Mg3Rh2Y (P4/mmm) by ML-r²SCAN -> C_abs/V of a small sphere in water (400–700 nm) 23.5 μm²/μm³
MgAu2CoPt (P3m1) by ML-r²SCAN -> C_abs/V of a small sphere in water (400–700 nm) 18.6 μm²/μm³
Zr15Ti5Zn4Sb12 (P-3m1) by ML-r²SCAN -> C_abs/V of a small sphere in water (400–700 nm) 15.0 μm²/μm³
Y4Cr4Co6Si2B (R-3m) by ML-r²SCAN -> C_abs/V of a small sphere in water (400–700 nm) 13.7 μm²/μm³